Estimates for ideal, clean interfaces

PtSn2(111) (Fm-3m) on a Pb(111) (Fm-3m) substrate by ML-predicted r2SCAN+rVV10 -> work of separation W_sep 1.1 J/m²
ScGe2(010) (Cmcm) on a CdZnTe2(001) (P-4m2) [zincblende (100)] substrate by ML-predicted r2SCAN+rVV10 (remark: this method failed a lab check: work of separation) -> work of separation W_sep 1.1 J/m²
Ca3Ti2O7(110) (Cmc2_1) on a ZnSe(110) (F-43m) substrate by ML-predicted r2SCAN+rVV10 -> work of separation W_sep 0.6 J/m²
RbCaF3(100) (Pm-3m) on a SrSe(100) (Fm-3m) substrate by ML-predicted r2SCAN+rVV10 -> work of separation W_sep 0.8 J/m²
NbGa3(001) (I4/mmm) on a Co2FeSi(100) (Fm-3m) substrate by ML-predicted r2SCAN+rVV10 -> work of separation W_sep 4.4 J/m²
TmAu(111) (Pm-3m) on a PtCoO2(0001) (R-3m) substrate by ML-predicted r2SCAN+rVV10 -> work of separation W_sep 5 J/m²
Co2FeAl(100) (Fm-3m) on a PtIn2(111) (Fm-3m) substrate by ML-predicted r2SCAN+rVV10 -> work of separation W_sep 2.3 J/m²
LaZn(111) (Pm-3m) on a HfW2(111) (Fd-3m) substrate by ML-predicted r2SCAN+rVV10 -> work of separation W_sep 4.1 J/m²